Estimated by a model fitted to DFT

Within ML-estimated HSE06, vacancy-mediated Zr_C (V_C partner) [+1] in SiC (F-43m) (3C) is found to have a rate-limiting migration barrier of 6.08 eV.

Mobile interstitial Sb with charge +3 in ZnTe (F-43m) (zinc-blende) was studied in estimated HSE06, where its activation energy for migration equals 1.18 eV.

Within surrogate HSE, interstitial vanadium diffusion in monoclinic ZrO2 (+3 charge state) is found to have a migration barrier of 2.3 eV.

Within ML-r2SCAN, the +2 state of interstitial Sn atoms in ZrSiO4 (I41/amd) (zircon-type) is found to have a rate-limiting migration barrier of 0.62 eV.